Estimated by a model fitted to DFT

Crystal & Method & Remark & Result \\
\hline
cubic Mo$_{3}$Ga(100) grown on cubic RuAl(111) & surrogate r2SCAN+rVV10 & - & separation work 5.62 J m⁻² \\
Im-3m Li(110) on P6/mmm YCu5(0001) & surrogate r2SCAN+rVV10 & - & separation work 2.06 J m⁻² \\
orthorhombic CaZrO$_{3}$(010) grown on monoclinic Y$_{2}$MoO$_{6}$(100) & surrogate r2SCAN+rVV10 & - & separation work 1.61 J m⁻² \\
tetragonal NbPd$_{3}$(112) grown on rhombohedral MgTiO$_{3}$(01$\bar{1}$2) & surrogate r2SCAN+rVV10 & this method failed a lab check: work of separation & separation work 2.25 J m⁻² \\
orthorhombic CaBr$_{2}$(010) grown on rhombohedral RbLaSe$_{2}$(10$\bar{1}$4) & surrogate r2SCAN+rVV10 & - & separation work 0.39 J m⁻² \\
Im-3m W(111) on I41/a BaMoO4(001) & surrogate r2SCAN+rVV10 & this method failed a lab check: work of separation & separation work 1.97 J m⁻² \\
cubic AlAs(110) grown on cubic Li$_{2}$Te(110) & surrogate r2SCAN+rVV10 & - & separation work 0.35 J m⁻² \\
Im-3m W(110) on R-3m CaGa2As2(10-14) & surrogate r2SCAN+rVV10 & this method failed a lab check: work of separation & separation work 2.12 J m⁻² \\
orthorhombic PdSi(101) grown on orthorhombic PdGe(101) & surrogate r2SCAN+rVV10 & - & separation work 3.07 J m⁻² \\
tetragonal TiAl$_{3}$(112) grown on rhombohedral Fe$_{2}$O$_{3}$(01$\bar{1}$2) & surrogate r2SCAN+rVV10 & this method failed a lab check: work of separation & separation work 2.33 J m⁻² \\
Ce(001) on top of SnO$_{2}$(110) & surrogate r2SCAN+rVV10 & this method failed a lab check: a work of adhesion's change between two substrates & ideal work of separation (W$_{sep}$) 3.27 J m⁻² \\
Fd-3m TiW(110) [bcc (110)] on Fm-3m CeO2(110) & surrogate r2SCAN+rVV10 & this method failed a lab check: work of separation & separation work 2.9 J m⁻² \\
Pb(111) on top of MoB(110) & surrogate r2SCAN+rVV10 & this method has passed no lab check, and failed one on pairs that react & ideal work of separation (W$_{sep}$) 1.7 J m⁻² \\
P63/m Nb3Se4(10-10) on F-43m ZnSe(110) & surrogate r2SCAN+rVV10 & this method failed a lab check: work of separation & separation work 0.8 J m⁻² \\
rock-salt CdO(100) grown on fluorite CaF$_{2}$(111) & surrogate r2SCAN+rVV10 & - & separation work 0.6 J m⁻² \\
tetragonal Y$_{2}$BiO$_{2}$(001) grown on body-centered tetragonal In(001) & surrogate r2SCAN+rVV10 & - & separation work 2.17 J m⁻² \\
I41/amd Sn(101) on C2/m ZnV2O6(10-1) & surrogate r2SCAN+rVV10 & this method failed a lab check: work of separation & separation work 0.61 J m⁻² \\
bcc Nb(110) grown on hexagonal Hf$_{5}$Si$_{3}$(10$\bar{1}$0) & surrogate r2SCAN+rVV10 & - & separation work 4.19 J m⁻² \\
cubic TaC(100) grown on tetragonal InGaSb$_{2}$(100) [zincblende (110)] & surrogate r2SCAN+rVV10 & this method failed a lab check: work of separation & separation work 0.8 J m⁻² \\
tetragonal CoSn$_{2}$(101) grown on L12 ThRh$_{3}$(100) & surrogate r2SCAN+rVV10 & - & separation work 3.57 J m⁻² \\
D03 Fe$_{3}$Si(110) grown on tetragonal Ti$_{5}$Si$_{4}$(001) & surrogate r2SCAN+rVV10 & - & separation work 3.24 J m⁻² \\
aragonite-type LaBO$_{3}$(101) grown on tetragonal RbAlF$_{4}$(001) & surrogate r2SCAN+rVV10 & - & separation work 0.4 J m⁻² \\
hexagonal HfB$_{2}$(10$\bar{1}$1) grown on hexagonal Hf$_{3}$Al$_{3}$C$_{5}$(0001) & surrogate r2SCAN+rVV10 & - & separation work 3.17 J m⁻² \\
rhombohedral Bi$_{3}$Se$_{4}$(0001) grown on hexagonal Nb$_{4}$AlC$_{3}$(0001) & surrogate r2SCAN+rVV10 & - & separation work 3.05 J m⁻² \\
R-3c Zr3O(0001) on Fm-3m Pd(111) & surrogate r2SCAN+rVV10 & - & separation work 5.27 J m⁻² \\
orthorhombic AlGaN$_{2}$(010) [wurtzite (10-10)] grown on c-BN(100) & surrogate r2SCAN+rVV10 & - & separation work 2.53 J m⁻² \\
fcc Au(110) grown on orthorhombic SrHfO$_{3}$(001) & surrogate r2SCAN+rVV10 & this method failed a lab check: work of separation & separation work 1.15 J m⁻² \\
P63/mcm Sc5Ge3(10-10) on P63/mcm Hf5Ge3(10-11) & surrogate r2SCAN+rVV10 & - & separation work 3 J m⁻² \\
cubic CoAl(111) grown on α-Ti$_{3}$SiC$_{2}$(0001) & surrogate r2SCAN+rVV10 & - & separation work 5.05 J m⁻² \\
P63/mmc Re(10-10) on P63/mmc Ti(10-11) & surrogate r2SCAN+rVV10 & - & separation work 5.38 J m⁻² \\
AgMg(110) on top of Sn-terminated Ti$_{2}$SnC(0001) & surrogate r2SCAN+rVV10 & this method has passed no lab check, and failed one on pairs that react & ideal work of separation (W$_{sep}$) 1.77 J m⁻² \\
WC-type MoP(10$\bar{1}$1) grown on hexagonal Dy(0001) & surrogate r2SCAN+rVV10 & - & separation work 3.67 J m⁻² \\